Rough figures, taken from calculations and perturbed at random.

What does approximate r2SCAN+rVV10 give for the unrelaxed work of adhesion of the 1L-phosphorene/Mo(110) interface (remark: the sheet didn't stay whole)? 5.1 J/m².
The table lists the approximate HSE06 binding energy E$_{b}$ (E$_{F}$ at the VBM, energy cost of separating the pair) for a substitutional silicon impurity at the gallium site neighboring a hydrogen interstitial (Si$_\text{Ga}$–H$_\text{i}$) in zincblende GaAs (No. 216) as about 0.0 eV.
In approximate HSE06, the metastable (+1/0) level's depth below the conduction band minimum associated with a substitutional aluminum impurity at the magnesium site neighboring a substitutional fluorine impurity at the oxygen site (Al$_\text{Mg}$–F$_\text{O}$) in rocksalt MgO is 0.84 eV.
Evaluating the free energy of grain boundary segregation for Tc in Ni at 650 K with approximate r2SCAN gives about -0.16 eV.
Going by approximate r2SCAN+rVV10 with HSE06 band edges, the φ$_{Bn}$ for a CoAl(110)/rock salt-structured NaF(110) stack should be 2.7 eV.
Note on a hydrogen interstitial neighboring a hydrogen interstitial (H$_\text{i}$–H$_\text{i}$) in zircon (ZrSiO$_{4}$): binding energy E$_{b}$ ((H$_\text{i}$–H$_\text{i}$)$^{-2}$ formed from H$_\text{i}^{-1}$ + H$_\text{i}^{-1}$, energy cost of separating the pair) with approximate r2SCAN is -0.09 eV.
If approximate HSE06 is used for a carbon substitutional neighboring a chlorine interstitial (C$_\text{Si}$–Cl$_\text{i}$) in c-Si, the resulting binding energy E$_{b}$ (E$_{F}$ at the CBM, energy cost of separating the pair) is 0.4 eV.
Within approximate r2SCAN+rVV10 with HSE06 band edges, the valence band lineup (film measured from the substrate) for cubic Mg$_{3}$NF$_{3}$(100)/rhombohedral TlSbTe$_{2}$(10$\bar{1}$4) comes to -1.9 eV.
Modelling interstitial fluorine at the interface of silicon grown on (001)-oriented Si$_{0.75}$Ge$_{0.25}$ (at a coverage of 1.66 × 10¹⁴ atoms cm⁻²) (remark: the alloy is an ordered stand-in) with approximate r2SCAN, one finds that the segregation energy E$_{seg}$ from the Si$_{0.75}$Ge$_{0.25}$ interior is about 0.0 eV.
When a Σ13(510) grain boundary in W with B in hole 1 is treated with approximate r2SCAN, the average segregation energy per defect is -4.00 eV.
For P_Ge or P_Si at the Si$_{0.5}$Ge$_{0.5}$/Ge(001) heterointerface (at a coverage of 0.78 × 10¹⁴ atoms cm⁻²) (remark: the alloy is an ordered stand-in), the approximate r2SCAN segregation energy E$_{seg}$ from the Si$_{0.5}$Ge$_{0.5}$ interior is about 0.08 eV.
With exchange and correlation described by approximate r2SCAN, the unrelaxed W$_{sep}$ for crystalline Zr on amorphous Al2O3 (remark: a learned potential made the glass) is about 3.61 J/m².
The valence band lineup (bottom layer measured from the top layer) that approximate r2SCAN+rVV10 with HSE06 band edges assigns to the BiOCl/SnS$_{2}$ vdW heterojunction (remark: this method failed a lab check: barrier for holes) is 0.63 eV.
When Al for Si in plane 2 (site 1, with 4 Si as neighbours) at a contact of amorphous Ti0.50Si0.50 on Si, sample 14 is treated with approximate HSE06+SOC, the impurity segregation energy from the bulk is about -1.10 eV.
Checked the approximate HSE06 (−1/−2) level relative to the valence band maximum for Ge on Si's site next to a vacancy of Si in 4H-SiC (P63mc) (remark: Ge_Si–v_Si can rearrange into a lower defect) and got 2.58 eV.
In approximate HSE06+SOC, the impurity segregation energy from the bulk associated with B for Si in plane 2 (site 1, with 2 Ge and 2 Si as neighbours) at a contact of amorphous Ti0.33(Si,Ge)0.67 on Si0.5Ge0.5, sample 2 is 0.0 eV.
Result for a solid solution of yttrium in tungsten at a temperature of 800 K, approximate r2SCAN level, segregation energy at the most favourable site: about -2.02 eV.
For the binding energy E$_{b}$ (Fermi level at the host's own trapped hole's level, energy cost of separating the pair) of a substitutional scandium impurity at the hafnium site neighboring a substitutional strontium impurity at the hafnium site (Sc$_\text{Hf}$–Sr$_\text{Hf}$) in ordered Hf$_{0.5}$Zr$_{0.5}$O$_{2}$ (No. 7, compositionally ordered alloy) (remark: the host may rearrange around Sc_Hf–Sr_Hf(+2); the host may rearrange around Sc_Hf(+1); the host may rearrange around Sr_Hf(+2)), approximate HSE06 yields -0.19 eV.
